CoPd3Zn4 [I4/m] / ML-r2SCAN meta-GGA / bare conduction-electron plasma energy E_p 5.3 eV